Estimates for ideal, clean interfaces

## F-43m GaSb(100) on Pnma BaH2(001)
ML-estimated r²SCAN+rVV10 results
work of separation per unit area: 0.9 J m⁻²

## defect chalcopyrite ZnIn2Se4(001) grown on cubic PbS(100)
ML-estimated r²SCAN+rVV10 results
work of separation per unit area: 0.8 J m⁻²

## tetragonal Ti4O5(101) grown on hexagonal Ti(0001)
ML-estimated r²SCAN+rVV10 results
work of separation per unit area: 4 J m⁻²

## I4/mmm OsAl2(101) on Pbcn Rh2S3(010)
ML-estimated r²SCAN+rVV10 results
work of separation per unit area: 2.7 J m⁻²